tetragonal ZnSn3O4 [I-42m], interstitial Sn | ML-r2SCAN+rVV10 with HSE06 band edges (remark: further charges may be stable) | E(+/0) - E_VBM 1.1 eV
triclinic C10H11ClN2OS [P-1], Nb substituting for S | ML-r2SCAN with HSE06 band edges (remark: further charges may be stable) | E(+/0) - E_VBM 1.7 eV
orthorhombic Cu2HgGeS4 [Pmn21], Mg substituting for Cu | ML-r2SCAN with HSE06 band edges (remark: further charges may be stable) | E(+/0) - E_VBM 1.2 eV
Ca2SiO4 [P21/c], La on Ca's site | ML-HSE06 (remark: further charges may be stable) | E(+/0) - E_VBM 6.0 eV
monoclinic MnGe23O48 [C2], Al substituting for Mn | ML-r2SCAN with HSE06 band edges (remark: further charges may be stable) | E(+/0) - E_VBM 0.5 eV
monoclinic hafnium triselenide (HfSe3) [P21/m], F substituting for Se | ML-HSE06 (remark: further charges may be stable) | E(+/0) - E_VBM 0.9 eV
monoclinic Cs3(HPO4)(H2PO4) [Cm], Mg substituting for P | ML-HSE06 (remark: further charges may be stable) | E(+/0) - E_VBM 1.2 eV
triclinic La4Sc6Se3S2O10 [P1], vacancy on the O sublattice | ML-DD-RSH-CAM (remark: further charges may be stable) | E(+/0) - E_VBM 2.6 eV
Hf2N2S [Immm], Ga on Hf's site | ML-r2SCAN with HSE06 band edges (remark: further charges may be stable) | E(+/0) - E_VBM 0.2 eV
monoclinic silica (SiO2) [P21/c], interstitial O | ML-HSE06 (remark: further charges may be stable) | E(+/0) - E_VBM 0.9 eV
Cs5Sr3HfS2F11 [R3m], F on S's site | ML-r2SCAN with HSE06 band edges (remark: further charges may be stable) | E(+/0) - E_VBM 3.4 eV
monoclinic Cu2TiSe3 [C2/m], Nb substituting for Ti | ML-HSE06 (remark: further charges may be stable) | E(+/0) - E_VBM 0.4 eV
monoclinic Mg3Ga2N4 [C2/c], Ga on the N site | ML-r2SCAN with HSE06 band edges (remark: further charges may be stable) | E(+/0) - E_VBM 1.6 eV
B2SbP [R3m], P on B's site | ML-HSE06 (remark: further charges may be stable) | E(+/0) - E_VBM 0.9 eV
orthorhombic lutetium orthovanadate (LuVO4) [Cmcm], F substituting for O | ML-r2SCAN with HSE06 band edges (remark: further charges may be stable) | E(+/0) - E_VBM 3.3 eV
Ba3Zr21Sc2N32 [P2/m], N vacancy | ML-DD-RSH-CAM (remark: further charges may be stable) | E(+/0) - E_VBM 2.1 eV
monoclinic diphosphorus triselenide (P2Se3) [P21/c], interstitial P | ML-r2SCAN+rVV10 with HSE06 band edges (remark: further charges may be stable) | E(+/0) - E_VBM 1.3 eV
half-Heusler HoPdBi, Al substituting for Bi | ML-HSE06 (remark: further charges may be stable; 4f levels left out) | E(+/0) - E_VBM 0.0 eV
orthorhombic Cs5SnP3 [Pnma], vacancy on the Cs sublattice | ML-HSE06 (remark: further charges may be stable) | E(+/0) - E_VBM 0.2 eV
hexagonal gallium selenide (GaSe) [P-6m2], Cl substituting for Se | ML-HSE06 (remark: further charges may be stable) | E(+/0) - E_VBM 1.2 eV
ZnSnAsP [I212121], Pt on Zn's site | ML-HSE06 (remark: further charges may be stable) | E(+/0) - E_VBM 0.3 eV
monoclinic K2Ag4S3 [C2/m], Sr substituting for Ag | ML-r2SCAN with HSE06 band edges (remark: further charges may be stable) | E(+/0) - E_VBM 0.8 eV
Sr2MgAs2 [Cmc21], S on As's site | ML-r2SCAN+rVV10 with HSE06 band edges (remark: further charges may be stable) | E(+/0) - E_VBM 1.8 eV
Ag2CdGeTeSe3 [Cm], interstitial H | ML-HSE06 (remark: further charges may be stable) | E(+/0) - E_VBM 0.7 eV